The following values are all machine-learning estimates of the named functional's results, rather than calculations or measurements. Some random noise has been added.

The ML-r2SCAN meta-GGA number for the impurity-modified work of separation of the Cu(001)/fluorite-type CaF2(111) boundary decorated with Mg at a dose of 1.3e15 cm^-2 (remark: not checked against measurements) is 0.4 J/m^2.
Within the ML-r2SCAN+rVV10 approximation, the work of separation after relaxation for Rh(111) in contact with delafossite-type PdCoO2(01-12) across an interface containing F at 0.08 monolayer coverage (remark: this method has passed no lab check, and failed one on pairs that react) takes the value 1.98 J/m^2.
Based on ML-r2SCAN+rVV10, the interfacial work of separation (both surfaces relaxed, impurity retained by the one that binds it more strongly) for Ag(001) deposited over Cl at 1/2 monolayer coverage on fluorite-type CoSi2(111) (remark: this method has passed no lab check, and failed one on pairs that react) is estimated at 0.5 J/m^2.
Based on ML-r2SCAN+rVV10, the work of separation (relaxed separated slabs minus the joined interface, per unit area, with the impurity on its preferred side) for the NiAl(110)/fluorite-type CoSi2(110) stack with 9.2 F atoms per square nanometre between the layers (remark: this method has passed no lab check, and failed one on pairs that react) is estimated at 0.57 J/m^2.
The work of adhesion (energy per area to part the interface into relaxed surfaces, leaving the impurity where the energy is lower) that ML-r2SCAN meta-GGA assigns to a layer of CuPd(110) on a substrate of spinel-type ZnGa2O4(001) with 2.9e14 N atoms per square centimetre sandwiched between them (remark: not checked against measurements) is 1.02 J/m^2.
Within the ML-r2SCAN meta-GGA approximation, the interfacial work of separation for the CuPd(110)/β-YF3-type YF3(001) stack with F at an areal density of 6.9 nm^-2 between the layers (remark: not checked against measurements) takes the value 0.7 J/m^2.
Modelling the In(101)-on-orthorhombic perovskite-type YAlO3(100) interface carrying an amount of H equivalent to 1.18 ML (remark: not checked against measurements) with ML-r2SCAN meta-GGA, one finds that the relaxed work of separation (cost per unit area of detaching the film, with the impurity on the more favourable face) is about 0.0 J/m^2.
Within ML-r2SCAN+rVV10, the relaxed adhesion energy (work per area to split the interface, minimized over which surface keeps the impurity) for Pt(111) on delafossite-type PdCoO2(01-12) with 1/2 ML of Al between them (remark: this method has passed no lab check, and failed one on pairs that react) comes to about 2.7 J/m^2.
Evaluating the film-substrate work of separation (including relaxation, with the impurity remaining on the surface where it is more stable) for an interface holding 5.8e14 atoms/cm² of Cl between Fe(110) and fluorite-type SrF2(111) (remark: not checked against measurements) with ML-r2SCAN meta-GGA gives about 0.05 J/m^2.
Using ML-r2SCAN+rVV10, we find that the work of separation (relaxed, with the impurity staying on whichever surface gives the lower energy) for Ru(0001) on spinel-type MgGa2O4(001) with 9.4e14 atoms/cm² of S between them (remark: this method failed a lab check: a work of adhesion's change between two substrates) is about 0.6 J/m^2.
For reference, the ML-r2SCAN+rVV10 work of separation after relaxation for the Ni(001)/fluorite-type CaF2(111) interface with a sheet density of 3.4e14 H atoms per cm² (remark: this method failed a lab check: a work of adhesion's change between two substrates) is 0.46 J/m^2.
In ML-r2SCAN meta-GGA, the work of separation (relaxed separated slabs minus the joined interface, per unit area, with the impurity on its preferred side) associated with matlockite-type LaOBr(001) covered first with B at 2.9 atoms per nm² and then with Sn(100) (remark: not checked against measurements) is about 0.2 J/m^2.
Within ML-r2SCAN+rVV10, the impurity-modified work of separation for an overlayer of Ru(0001) on rhombohedral perovskite-type LaAlO3(10-10) with Mn impurities at 2.9e14 cm⁻² at the buried interface (remark: this method failed a lab check: a work of adhesion's change between two substrates) comes to about 2.0 J/m^2.
For a system consisting of Re(0001)/Hf-terminated orthorhombic perovskite-type SrHfO3(010) with C at 0.60 monolayer coverage between film and substrate (remark: this method failed a lab check: a work of adhesion's change between two substrates), the ML-r2SCAN+rVV10 relaxed interfacial work of separation is 1.2 J/m^2.
The ML-r2SCAN+rVV10 value of the separation energy per unit area (after relaxation, impurity kept on the side that minimizes the energy) for the Zn(0001)/anti-CdI2-type Ta2C(01-12) interface with a sheet density of 2.2e14 Cl atoms per cm² (remark: this method has passed no lab check, and failed one on pairs that react) is 2.2 J/m^2.
